Estimates, from a fitted model

La0.5Ho0.5AgS2 sample notes — ML-estimated volume per atom should be 23.1 Å³.
BiOBr0.17I0.83 sample notes — ML-estimated band gap should be 1.33 eV.